Fm-3m Au(111) on R-3c LaAlO3(10-14)
functional: ML-r²SCAN+rVV10 with HSE06 band edges
remark: this method failed a lab check
n-type Schottky barrier: 2.06 eV

Ni₃Si(100) on AgGaS₂(101)
functional: ML-r²SCAN+rVV10 with HSE06 band edges
remark: this method failed a lab check
n-type Schottky barrier: 0.86 eV

Au(111) on Te₄O₉(0001)
functional: ML-r²SCAN+rVV10 with HSE06 band edges
remark: this method failed a lab check
n-type Schottky barrier: 0.73 eV

Nb(110) on HfSe₃(001)
functional: ML-r²SCAN+rVV10 with HSE06 band edges
remark: this method failed a lab check
n-type Schottky barrier: -0.06 eV